Estimates, from a fitted model

# ML-estimated energy gap [electron-volts]; ML-estimated static dielectric constant; ML-estimated atomic volume [Å³]; ML-estimated H_V [GPa]
Gd3W2Li2.55Na0.45O12: 4.03 19.3 12.0 6.4
SnAl$_{4}$Ba$_{4}$Se$_{12}$: 2.40 10.7 29 2.4
CoO$_{0.9}$F$_{0.1}$: 3.02 14.3 10.0 6.5
Bi$_{14}$Sm$_{4}$Ba$_{6}$O$_{33}$: 2.59 39.7 17.3 3.7
N5TbTi3: 0.95 45.9 11.0 16
In$_{0.6}$Al$_{0.7}$As$_{0.4}$P$_{0.3}$: 1.07 21.3 23 3.2
Y$_{0.55}$VBi$_{0.45}$O$_{4}$: 2.64 23.2 13.5 5.4
Nb$_{0.7}$Ta$_{0.3}$S$_{3}$: 0.93 11.1 19.9 3.1